At the ML-r2SCAN+rVV10 shifted to the HSE06 gap level, N22H24O8 (P-1) shows a birefringence at 589 nm of 0.41.